ML estimates for real and hypothetical materials (not first-principles results).

| Compound | Space group | Method | Result |
|---|---|---|---|
| W2LuKO8 | P-3m1, No. 164 | ML-r2SCAN | predicted smallest direct gap 5.17 eV |
| Cu3Al8Mg | P3m1, No. 156 | ML-r2SCAN | Re εr at 633 nm wavelength -23.6 |